Compound & Space group & System & Theory & Remark & Result \\
\hline
amorphous Ge25S23Se33Te19 & - & - & ML-r2SCAN+rVV10 & a learned potential made the glass & E-modulus 15.1 GPa \\
HfZrIr2Sb2 & Pm & - & ML-r2SCAN meta-GGA & - & hole effective mass 0.57 m_0 \\
cubic ZnSe(111)A on a ZrO₂(110) [P4₂/mnm] substrate & - & - & ML-r2SCAN+rVV10 & this method failed a lab check & work per unit area to separate the interface into two free surfaces 0.76 J m⁻² \\
non-crystalline Al₃₇Fe₁₂Ir₅₁ & - & - & ML-r2SCAN meta-GGA & a learned potential made the glass & E_form -0.45 eV/atom \\
Mo₅AlB₄ & Pmm2, orthorhombic & - & ML-r2SCAN meta-GGA & - & shear modulus of elasticity 177 GPa \\
Ag15CuTa15NbO48 & P1 & - & ML-r2SCAN, over all directions & - & effective mass of electrons 0.65 m_0 \\
amorphous Ni50Cu20Ta13Co17 & - & - & ML-r2SCAN meta-GGA & a learned potential made the glass & E_form 0.03 eV/atom \\
TlTaS₃ & Pnma, orthorhombic & vanadium substituting for Ta & ML-r2SCAN with HSE06 band edges & further charges may be stable & transition level ε(0/-1) measured from the VBM 0.62 eV \\
ML MoSi₂N₄ on a CoSi₂(111) electrode & - & - & ML-r2SCAN+rVV10 & - & rigid work of separation 0.34 J m⁻² \\
C₁₆H₈Te₄Se₄ & P1̄, triclinic & - & ML-r2SCAN+rVV10 & - & effective mass of electrons 1.56 m_0 \\
Sc₄YC₂Sb & P6̄m2, hexagonal & - & ML-r2SCAN meta-GGA & - & incompressibility 86 GPa \\
La₂IrSi₁₀ & Pbam, orthorhombic & - & ML-r2SCAN meta-GGA & - & shear modulus of elasticity 64 GPa \\